Estimates, from a fitted model

Columns: ML-estimated band gap E_g [eV]; ML-estimated enthalpy of formation [eV/atom]; ML-estimated bulk modulus [GPa]; ML-estimated static dielectric constant; ML-estimated melting point [kelvin]
Sn0.5Ca0.5S (tin calcium sulfide) 1.6 -1.5 48.7 25.1 1337
Ba5P3S12Cl 3.4 -1.6 34.9 9.9 1367
Na3Nb2CuSe12 (sodium niobium copper selenide) 1.3 -0.71 27.0 11.4 880
La2SeO6 4.6 -2.7 115 14.5 1877
Cs2SiCu2S4 3.1 -1.0 28.8 8.2 1174
NaSr3As7SO19 4.4 -2.0 43.9 8.7 1037
Sb1.99Ni0.01S3 1.7 -0.28 27.2 80 823
Ga4SrSe7 (gallium strontium selenide) 2.8 -1.0 40.4 12.0 1260
BeAg2SnS4 2.3 -0.52 62 9.0 1203
CaGe(BO3)2 6.1 -2.7 138 8.9 1560
PbS2O5 4.3 -1.3 28.9 19.9 748
Co3Br9Ge2SCl3 2.8 -0.76 13.5 5.5 525
Mg5TiTe6S 1.0 -1.0 34.6 17.2 1238
Sn0.02Ge0.98O 2.3 -1.4 39.7 13.7 958
Na4Lu2Mg3Sn2S12 2.7 -1.5 43.1 12.6 1248
K2Zn0.12Cd2.88Te4 (potassium zinc cadmium telluride) 2.2 -0.76 20.9 11.1 1032
Ba2TeO4 3.7 -2.4 44.9 13.0 1542
WS1.92O0.08 2.1 -0.9 56 11.0 1614
Dy2Se3 1.8 -2.1 71 18.2 1923
WS1.96O0.04 2.1 -0.9 56 11.0 1637
SnZr0.77Ti0.23Se3 (tin zirconium titanium selenide) 0.9 -1.0 31.8 41.7 1195
Ce1.25La0.75NCl3 3.1 -2.5 54 12.0 1439
Cs0.2Tl0.8Zn4In5Te12 1.5 -0.46 27.6 12.1 1048
Al0.11Ga0.89N 3.6 -0.8 200 9.8 2147